Estimates for ideal, clean interfaces

ML-predicted r2SCAN+rVV10 run on CuSbS2(001)/Ar(110) finished: work of separation = 0.15 J/m²